At the ML-hybrid DFT (HSE06) level, a vacancy on the O sublattice in Ca<sub>2</sub>ZnPdO<sub>5</sub> (Cmc2<sub>1</sub>) (remark: further charges may be stable) shows a (+1/0) donor level above the valence band of 1.0 eV. According to ML-r²SCAN with HSE06 band edges, a substitutional Br impurity at the O site in double perovskite Sr<sub>2</sub>MgWO<sub>6</sub> (I4/m) (remark: further charges may be stable) has a (+1/0) donor level above the valence band of 3.7 eV. At the ML-DD-RSH-CAM level, interstitial H in BaCu<sub>2</sub>O<sub>2</sub> (I4<sub>1</sub>/amd) (remark: further charges may be stable) shows a (+1/0) donor level above the valence band of 2.4 eV. At the ML-r²SCAN with HSE06 band edges level, a vacancy on the O sublattice in Ga<sub>3</sub>ONS<sub>2</sub> (C2/m) (remark: further charges may be stable) shows a (+1/0) donor level above the valence band of 1.3 eV. At the ML-DD-RSH-CAM level, a vacancy on the N sublattice in Rb<sub>2</sub>N<sub>2</sub>Te (C2/c) (remark: further charges may be stable) shows a (+1/0) donor level above the valence band of 1.3 eV. According to ML-DD-RSH-CAM, a native S interstitial in Sm<sub>3</sub>NbO<sub>4</sub>S<sub>3</sub> (Pna2<sub>1</sub>) (remark: further charges may be stable; 4f levels left out) has a (+1/0) donor level above the valence band of 1.0 eV. At the ML-hybrid DFT (HSE06) level, a substitutional Sc impurity at the Ra site in fluorite-type RaF<sub>2</sub> (remark: further charges may be stable) shows a (+1/0) donor level above the valence band of 7.2 eV. At the ML-DD-RSH-CAM level, antisite Cr on the Ca sublattice in Ca<sub>3</sub>CrN<sub>4</sub> (Pnma) (remark: further charges may be stable) shows a (+1/0) donor level above the valence band of 2.0 eV.